ML estimates

| crystal | symmetry | theory | remark | result |
|---|---|---|---|---|
| yttrium nickel arsenide (YNi4As2) | R-3m | ML-r2SCAN meta-GGA | - | plasma frequency 3.99 eV |
| Y3Ti | P-6m2 | ML-r2SCAN meta-GGA | - | plasma frequency 2.06 eV |
| β-AlInxGa1−xO3 (x = 0.25)–β-AlGaO3 heterointerface, pseudomorphic on β-Al0.5Ga1.5O3(010) | - | an ML model of a dielectric-dependent hybrid + spin-orbit coupling | this method failed a lab check | hole barrier from the first layer into the second -0.06 eV |
| I41/a CaMoO4(001) on P42/mnm TiO2(110) | - | ML-r2SCAN+rVV10 with HSE06 band edges | - | valence offset (film less substrate) -1.07 eV |
| Ca2 Ce3 Lu3 O14 Se5 | P3m1 | ML-r2SCAN meta-GGA | - | hole mass 10.2 m_e |
| La2Hf3Cu4O15 | C2/m | ML-r2SCAN meta-GGA | - | hole mass 2.94 m_e |
| Mg-Hf-Ir-Ba compound Mg2HfIr2Ba | P4/mmm | ML-DFT (PBEsol) | - | resistivity at 300 K 23.5 μΩ cm |
| bcc Cs(110)/orthorhombic Sb2Se3(101) interface | - | ML-r2SCAN+rVV10 with HSE06 band edges | this method failed a lab check | electron barrier 0.04 eV |